Machine-learning estimates, not calculations

Formula, Functional, Remark, Result
RuO2(110) (P4_2/mnm)/SrSn(010) (Cmcm), surrogate r2SCAN+rVV10, -, work per unit area to separate the interface into two free surfaces 1.9 J m-2
NbPd3(112) (I4/mmm)/LiCoO2(10-14) (R-3m), surrogate r2SCAN+rVV10, this method failed a lab check: work of separation, work per unit area to separate the interface into two free surfaces 2.5 J m-2
Cmcm Nb2B3(010) on P63/mmc Re(0001), surrogate r2SCAN+rVV10, -, work per unit area to separate the interface into two free surfaces 4.8 J m-2
Os(10-11) (P6_3/mmc)/ScNiBi(110) (F-43m), surrogate r2SCAN+rVV10, this method failed a lab check: work of separation, work per unit area to separate the interface into two free surfaces 3.4 J m-2
Nb3Sn(110) (Pm-3n)/NdPt2(110) (Fd-3m), surrogate r2SCAN+rVV10, -, work per unit area to separate the interface into two free surfaces 4.7 J m-2
Gd2BiO2(101) (I4/mmm)/HfS3(001) (P2_1/m), surrogate r2SCAN+rVV10, this method failed a lab check: work of separation, work per unit area to separate the interface into two free surfaces 1 J m-2
Hf(10-11) (P6_3/mmc)/V8N(110) (P4_2/mnm), surrogate r2SCAN+rVV10, -, work per unit area to separate the interface into two free surfaces 4.1 J m-2
Nb2GaC(0001) (P6_3/mmc)/NiAl(110) (Pm-3m), surrogate r2SCAN+rVV10, -, work per unit area to separate the interface into two free surfaces 4.3 J m-2
P6422 TaSi2(10-11) on Cmcm TlI(010), surrogate r2SCAN+rVV10, this method failed a lab check: work of separation, work per unit area to separate the interface into two free surfaces 0.6 J m-2
Ti2N(111) (P4_2/mnm)/CoPt(001) (P4/mmm), surrogate r2SCAN+rVV10, -, work per unit area to separate the interface into two free surfaces 4.8 J m-2
Sr(001) on Sr2TiO4(001) (K2NiF4 structure), surrogate r2SCAN+rVV10, this method failed a lab check: a work of adhesion's change between two substrates, reversible work per unit area to separate the interface into two free surfaces 0.6 J m-2
P-3m1 Nd2O2Se(0001) on R-3m Tl2O(0001), surrogate r2SCAN+rVV10, -, work per unit area to separate the interface into two free surfaces 0.5 J m-2
Pnma PdSi(101) on P-3m1 Sc2C(10-10), surrogate r2SCAN+rVV10, -, work per unit area to separate the interface into two free surfaces 2.2 J m-2
TiRe(111) (Pm-3m)/RuO2(100) (P4_2/mnm), surrogate r2SCAN+rVV10, -, work per unit area to separate the interface into two free surfaces 5.4 J m-2
FeRh(100) (Pm-3m)/LuIr2(100) (Fd-3m), surrogate r2SCAN+rVV10, -, work per unit area to separate the interface into two free surfaces 4.5 J m-2
AuZn(100) (Pm-3m)/BPO4(100) (I-4), surrogate r2SCAN+rVV10, this method failed a lab check: work of separation, work per unit area to separate the interface into two free surfaces 0.5 J m-2